Machine-learning estimates, not calculations

With ML-predicted r2SCAN+rVV10, we obtain for orthorhombic BaZnOS (110)/cubic Li$_{2}$S (111) a separation work of 0.97 J m⁻².
With ML-predicted r2SCAN+rVV10, we obtain for P63/mmc Cd(10-10) on Pm-3m NiAl(110) a separation work of 1.91 J m⁻².
With ML-predicted r2SCAN+rVV10, we obtain for Fd-3m LaMg2(111) on F-43m AlSb(110) (remark: this method failed a lab check: work of separation) a separation work of 1.76 J m⁻².
Calculations on orthorhombic NiGe (001)/tetragonal LiOH (001) with ML-predicted r2SCAN+rVV10 (remark: this method failed a lab check: work of separation) yield a separation work of 0.35 J m⁻².
Calculations on tetragonal Nb$_{5}$Se$_{4}$ (110)/hexagonal LaZn$_{5}$ (11$\bar{2}$1) with ML-predicted r2SCAN+rVV10 yield a separation work of 1.52 J m⁻².
Calculations on the interface between Hf (0001) and Ni$_{2}$B (112) with ML-predicted r2SCAN+rVV10 (remark: this method has passed no lab check, and failed one on pairs that react) yield an ideal work of separation (W$_{sep}$) of 5.01 J m⁻².
Calculations on hexagonal LaCu$_{2}$ (0001)/cubic LaPt$_{2}$ (111) with ML-predicted r2SCAN+rVV10 yield a separation work of 2.58 J m⁻².
With ML-predicted r2SCAN+rVV10, we obtain for cubic ZrN (100)/orthorhombic Nb$_{2}$C (100) a separation work of 3.35 J m⁻².
Calculations on Pm-3m LaPd3(110) on Fm-3m SrCl2(110) with ML-predicted r2SCAN+rVV10 (remark: this method failed a lab check: work of separation) yield a separation work of 0.75 J m⁻².
Calculations on tetragonal TiAl (001)/trigonal MgBe$_{2}$N$_{2}$ (0001) with ML-predicted r2SCAN+rVV10 (remark: this method failed a lab check: work of separation) yield a separation work of 2 J m⁻².
Calculations on cubic Cu$_{3}$Au (110)/tetragonal AlInAs$_{2}$ (100) [zincblende (110)] with ML-predicted r2SCAN+rVV10 (remark: this method failed a lab check: work of separation) yield a separation work of 1.67 J m⁻².
Calculations on C15 YPt$_{2}$ (100)/hexagonal Ru (0001) with ML-predicted r2SCAN+rVV10 yield a separation work of 3.52 J m⁻².
Calculations on Pmn21 WTe2(001) on P4/mmm Ba2Nb5O9(001) with ML-predicted r2SCAN+rVV10 yield a separation work of 0.91 J m⁻².
Calculations on hexagonal NiSb (0001)/cubic AlP (111)A with ML-predicted r2SCAN+rVV10 (remark: this method failed a lab check: work of separation) yield a separation work of 3 J m⁻².
With ML-predicted r2SCAN+rVV10, we obtain for Cmcm VB(001) on Fm-3m DyH2(111) a separation work of 2.66 J m⁻².
With ML-predicted r2SCAN+rVV10, we obtain for Im-3m Mo(100) on P-6m2 GaSe(0001) (remark: this method failed a lab check: work of separation) a separation work of 1.6 J m⁻².